Rough figures, taken from calculations and perturbed at random

approximate HSE gives Mg on Hf's site next to Y on Hf's site in HfO2 (Pca21) an E_bind for Mg_Hf⁻² + Y_Hf⁻¹ -> (Mg_Hf–Y_Hf)⁻³ (positive means attraction) of -0.04 eV.